Crystal, Symmetry, System, Method, Remark, E(+/0) - E_VBM [eV]
Zn15SiSe6S10, R3m, Hf on Si's site, ML-HSE06, further charges may be stable, 1.09